The following values are all machine-learning estimates of the named functional's results, rather than calculations or measurements. Some random noise has been added.

When Rh(111) on MgF2(101) (rutile structure) with Cl at a dose of 4.9e14 cm^-2 between them (remark: not checked against measurements) is treated with ML-estimated r2SCAN, the relaxed interfacial work of separation is about 0.1 J/m2.
For the TiN(001)/Y2O3(110) (bixbyite structure) boundary decorated with O at an areal density of 10.1 nm^-2 (remark: not checked against measurements), the relaxed separation work (lower of the values for leaving the impurity on the film or on the substrate) at the ML-estimated r2SCAN level of theory is 0.96 J/m2.
Going by ML-estimated r2SCAN+rVV10, the work of adhesion (energy per area to part the interface into relaxed surfaces, leaving the impurity where the energy is lower) for the interface between Au(111) and MoB(112) (α-MoB structure) containing 10.4 atoms/nm² of H (remark: this method has passed no lab check, and failed one on pairs that react) should be 1.3 J/m².
Q: What is the ML-estimated r2SCAN work of separation (relaxed, with the impurity staying on whichever surface gives the lower energy) for Zn(0001) on rhombohedral trifluoride-type AlF3(11-20) with 6.5 atoms/nm² of S where the two meet (remark: not checked against measurements)? A: about 0.4 J/m2.
The ML-estimated r2SCAN data give the impurity-modified work of separation for the Fe(110)/Sn-ended 211 MAX-type Zr2SnC(0001) stack with an amount of N equivalent to 0.38 ML between the layers (remark: not checked against measurements) as 1.21 J/m².
The entry for CuZn(110) on Mg-ended KMgF3(001) (cubic perovskite structure) with F at 4.2 atoms per nm² trapped beneath the film (remark: this method failed a lab check: a work of adhesion's change between two substrates) records the ML-estimated r2SCAN+rVV10 work of separation as about 0.5 J/m².
For reference, the ML-estimated r2SCAN+rVV10 interfacial work of separation for Ta(110) deposited over 1.3e15 N atoms per square centimetre on Co2Si-type Ni2Si(100) (remark: this method has passed no lab check, and failed one on pairs that react) is 1.54 J/m2.
The ML-estimated r2SCAN+rVV10 functional places the separation energy per unit area (after relaxation, impurity kept on the side that minimizes the energy) for the W(110)-on-B-ended HfB2(0001) (aluminium diboride structure) interface carrying a sheet density of 1.1e15 C atoms per cm² (remark: this method has passed no lab check, and failed one on pairs that react) at 3.29 J/m².
ML-estimated r2SCAN+rVV10 predicts the separation energy per unit area (after relaxation, impurity kept on the side that minimizes the energy) for a film of Tl(0001) on C40-type TaSi2(10-11) with 12.2 atoms/nm² of Mn at the interface (remark: this method has passed no lab check, and failed one on pairs that react) to be 1.78 J/m².
The ML-estimated r2SCAN+rVV10 result for the work of separation (relaxed, with the impurity staying on whichever surface gives the lower energy) of the W(110)-on-SrO-ended SrTiO3(001) (cubic perovskite structure) interface carrying S at a coverage of 1/3 ML (remark: this method failed a lab check: a work of adhesion's change between two substrates) is 0.56 J/m2.
With the ML-estimated r2SCAN+rVV10 functional, the relaxed separation work for Ir(111) bonded to RuB2(110) (ruthenium diboride structure) with F impurities at 1.1e15 cm⁻² in between (remark: this method has passed no lab check, and failed one on pairs that react) works out to 0.7 J/m2.
ML-estimated r2SCAN relaxed separation work for Si3N4(0001) (β-silicon nitride structure) covered first with 3.3e14 O atoms per square centimetre and then with Sn(100) (remark: not checked against measurements): 0.31 J/m2.
System: the Ag(111)/matlockite-type LaOBr(001) boundary decorated with 2.9 atoms of H per square nanometre (remark: not checked against measurements); functional: ML-estimated r2SCAN; interfacial work of separation: about 0.3 J/m².
The predicted relaxed separation work for the W(110)/rhombohedral trifluoride-type AlF3(01-12) interface after the addition of 4.2e14 atoms/cm² of B (remark: not checked against measurements), using ML-estimated r2SCAN, is 0.18 J/m2.
For the relaxed adhesion energy (work per area to split the interface, minimized over which surface keeps the impurity) of Cd(0001)/HfC(001) (rock salt structure) with a sheet density of 1.2e15 O atoms per cm² between film and substrate (remark: this method has passed no lab check, and failed one on pairs that react), ML-estimated r2SCAN+rVV10 yields about 1.8 J/m².
